Machine-learning estimates, not calculations

| Formula | Functional | Remark | Interfacial work of separation [J/m^2] |
|---|---|---|---|
| Fm-3m Ag(110) on P-3m1 SrZn2P2(0001) | ML-r2SCAN+rVV10 | this method failed a lab check: work of separation | 1.26 |
| cubic Cu3Au(100) deposited on tetragonal neodymium oxybromide (001) | ML-r2SCAN+rVV10 | this method failed a lab check: work of separation | 0.44 |
| C2/m TaAs2(10-1) on I4/mmm Ba2ZrO4(110) | ML-r2SCAN+rVV10 | this method failed a lab check: work of separation | 0.8 |
| fcc lead(111) deposited on monoclinic magnesium metavanadate (001) | ML-r2SCAN+rVV10 | this method failed a lab check: work of separation | 0.4 |
| fcc gold(111) deposited on rhombohedral RbLuSe2(10-14) | ML-r2SCAN+rVV10 | this method failed a lab check: work of separation | 0.78 |
| Pmmm KAuO2(010) on Fm-3m LiH(100) | ML-r2SCAN+rVV10 | - | 0.16 |
| hcp thallium(10-10) deposited on bcc molybdenum(100) | ML-r2SCAN+rVV10 | - | 2.55 |
| Fd-3m YNi2(111) on P21/m PbTi3O7(001) | ML-r2SCAN+rVV10 | this method failed a lab check: work of separation | 2.51 |